At the ML-r2SCAN level, Cu2LaP2 (I4/mmm) shows an elastic constant (C44) of 46 GPa.